Machine-learning estimates, not calculations

According to surrogate r2SCAN+rVV10, hexagonal PtSn(10-10)/cubic LuPd(100) has a work of separation of 3.06 J/m².

At the surrogate r2SCAN+rVV10 level, cubic HfN(100)/cubic RbBr(100) (remark: this method failed a lab check: work of separation) shows a work of separation of 0.4 J/m².

According to surrogate r2SCAN+rVV10, I-4 ZnGa2Te4(100) on P4/nmm BaHfN2(001) has a work of separation of 0.52 J/m².

According to surrogate r2SCAN+rVV10, trigonal Zr5Te6(11-20)/cubic Rb2PbCl6(110) (remark: this method failed a lab check: work of separation) has a work of separation of 1.72 J/m².